Values estimated by a neural network for known or invented materials:

Within ML-r2SCAN, AgRuSrP in P3m1 is found to have a bulk modulus B of 77 GPa.